Estimates, from a fitted model

For each compound: ML-estimated volume per atom [Å³]; ML-estimated highest Γ-point phonon frequency [cm⁻¹]; ML-estimated formation enthalpy per atom [eV/atom]; ML-estimated bulk modulus B [GPa]
NiC2Ta2, 11.18, 744, -0.56, 285
HoSrO₂, 15.23, 406, -3.2, 118
YEr₃, 31.1, 135, -0.09, 42.5
C₂ClH₅N₆SSn, 12.67, 3697, -0.04, 16.2
Cd₂ZnP₂H₂O₉, 10.98, 2244, -2.0, 78
CsGeF₄, 18.55, 586, -2.8, 21.8
Gd₃AlN₀.₈₇₇₉C₀.₀₂₇₂O₀.₁, 22.4, 385, -1.0, 82
Ce₂MgH₂N₃Br, 15.04, 2057, -1.4, 57
RbZnP2H2ClO6, 14.48, 2198, -2.0, 32.3
Sr₃MnCoO₆, 13.07, 629, -2.5, 131
Eu₂Fe₂SrO₇, 12.54, 663, -2.7, 149
Sr₁₂Bi₂BrCl₁₉O₅, 24.7, 432, -2.6, 39.0
Ba₃Cd₃Fe₃Pd₂F₂₅, 14.32, 608, -2.8, 60
MgSnSb₂, 33.6, 263, -0.21, 43.9
Ho2SiTe5, 30.0, 341, -1.0, 40.7
CsNa₅Se₃, 28.8, 189, -1.3, 22.9
KAl₂H₅N₂O₁₁, 10.16, 3132, -1.4, 30.7
Ni2As2H4Se9, 19.77, 1273, -0.17, 24.2
K₃GaAs₂, 32.1, 274, -0.58, 20.4
Sm2W3O12, 14.50, 958, -2.8, 72
KGdO₄, 15.12, 842, -2.1, 56
YHf₇N₇, 12.43, 565, -1.9, 237
Cu₂O₃F, 10.90, 727, -0.73, 73
monoclinic GdCd₄Al₃O₁₀ (Cm), 12.47, 766, -2.5, 148
Na₆W₆S₂O₂₅, 13.57, 1092, -2.1, 45.2
Rb0.9Cs0.1Ga3Se2O6F6 (P63mc), 14.47, 871, -2.1, 39.4
La4B2N5, 14.98, 1150, -1.5, 133
La₂Mg₃TaAsO₁₁, 12.68, 865, -3.1, 119
GdCrHO₅, 12.26, 1798, -2.3, 72
B2As4H12C8O5, 11.78, 3232, -0.38, 12.3
N₃O, 13.73, 2245, 0.37, 8.1
NiIr₂O₆, 10.38, 757, -0.9, 244